Surrogate-model predictions

Fddd TiSi2(001) on P63/mmc Ta2GaC(0001) by ML-predicted r2SCAN+rVV10 => work of separation 4.73 J/m²
film of I-42d CdGeAs2(101) on Cmcm TlI(010) by ML-predicted r2SCAN+rVV10 => work of separation 0.26 J/m²
film of Pm-3m Ti3AlC(100) on P63/mmc MoTe2(0001) by ML-predicted r2SCAN+rVV10 (remark: this method failed a lab check: work of separation) => work of separation 0.98 J/m²
I4/mcm Ta2Ni(211) on P63/mmc CuScO2(10-10) by ML-predicted r2SCAN+rVV10 (remark: this method failed a lab check: work of separation) => work of separation 2.18 J/m²